Approximate values from a learned model:

YBa2O3Cl (space group P4/nmm) / ML-r²SCAN / CBM effective mass 0.62 m_0
TbOCl (space group R-3m) / ML-r²SCAN / CBM effective mass 1.35 m_0
C10H21Re2N3OPt (space group P-1) / ML-r²SCAN+rVV10 / CBM effective mass 8.8 m_0
SnCs2PoSe2 (space group C2/m) / ML-r²SCAN+rVV10 / CBM effective mass 0.53 m_0
In2Na2TeSe3 (space group P-62c) / ML-r²SCAN+rVV10 / CBM effective mass 0.223 m_0
Ag2TiF8 (space group P-3m1) / ML-r²SCAN / CBM effective mass 1.31 m_0
MoLaO4F (space group C2/m) / ML-r²SCAN / CBM effective mass 2.13 m_0
AlTeI (space group Pnma) / ML-r²SCAN / CBM effective mass 0.56 m_0
Sc2CdTe4 (space group Fd-3m) / ML-r²SCAN / CBM effective mass 0.226 m_0
TiSi2Se6 (space group P212121) / ML-r²SCAN+rVV10 / CBM effective mass 2.71 m_0
Na2AuBi (space group Cmcm) / ML-r²SCAN / CBM effective mass 0.179 m_0
C7H11ClN2OS (space group C2) / ML-r²SCAN+rVV10 / CBM effective mass 5.1 m_0
VGaSr2O6 (space group Fm-3m) / ML-r²SCAN / CBM effective mass 2.28 m_0
Ba2SnSiAs4 (space group C2) / ML-r²SCAN+rVV10 / CBM effective mass 0.48 m_0
C5H3AgO3 (space group P21/c) / ML-r²SCAN+rVV10 / CBM effective mass 3.2 m_0
Be4Te3Se (space group P-43m) / ML-r²SCAN+rVV10 / CBM effective mass 0.36 m_0
NaLiY2F8 (space group Cmcm) / ML-r²SCAN / CBM effective mass 0.74 m_0
Ca3N2 (space group C2/m) / ML-r²SCAN / CBM effective mass 0.34 m_0
Hf5K4O12 (space group P-3m1) / ML-r²SCAN / CBM effective mass 0.99 m_0
CuCrLi2CsCl7 (space group P3) / ML-r²SCAN+rVV10 / CBM effective mass 10.3 m_0
MnNaSiO5 (space group C2/c) / ML-r²SCAN+U / CBM effective mass 1.22 m_0
Rb2PrInCl6 (space group P21/c) / ML-r²SCAN+rVV10 / CBM effective mass 1.75 m_0
HgMg3S4 (space group Pmn21) / ML-r²SCAN / CBM effective mass 0.30 m_0
Cu2FrICl2 (space group P21/m) / ML-r²SCAN+rVV10 / CBM effective mass 0.37 m_0
Mg2Na2SbAs (space group P4mm) / ML-r²SCAN+rVV10 / CBM effective mass 0.207 m_0
V5Al3Pu3O23 (space group P21) / ML-r²SCAN+U / CBM effective mass 34 m_0
Ga2Te5 (space group C2/m) / ML-r²SCAN+rVV10 / CBM effective mass 0.269 m_0
KTlB2H8 (space group R-3m) / ML-r²SCAN / CBM effective mass 0.77 m_0
CaZnAsBr (space group P2/m) / ML-r²SCAN+rVV10 / CBM effective mass 0.270 m_0
C20H18Se2 (space group Cmc21) / ML-r²SCAN+rVV10 / CBM effective mass 3.0 m_0
SnBeK2Se4 (space group P31m) / ML-r²SCAN+rVV10 / CBM effective mass 0.35 m_0
AlInTe3 (space group P63/mmc) / ML-r²SCAN+rVV10 / CBM effective mass 0.31 m_0